formula	space group	system	theory	remark	(0/1-) thermodynamic transition level above the valence band edge [eV]
Ta5Si2Ge3Rh5	F-43m	interstitial H	ML-r2SCAN+rVV10 with HSE06 band edges	further charges may be stable	1.24
orthorhombic IrSbS	Pbca	Cl-for-S substitution	ML-hybrid DFT (HSE06)	further charges may be stable	1.84
tetragonal SbGaSe2	I-42d	Sb self-interstitial	ML-r2SCAN+rVV10 with HSE06 band edges	further charges may be stable	0.71
rhombohedral Sr3PbS4	R-3m	Re-for-Pb substitution	ML-r2SCAN+rVV10 with HSE06 band edges	further charges may be stable	2.45